| Compound | Symmetry | System | Functional | Remark | (0/+) charge transition level above the VBM [eV] |
|---|---|---|---|---|---|
| PaTa7Cu2Bi14O40 | Pm | interstitial O | ML-r2SCAN with HSE06 band edges | further charges may be stable | 0.48 |
| CsPbB3F12 | Cm | barium-on-cesium substitution | ML-DD-RSH-CAM | further charges may be stable | 8.96 |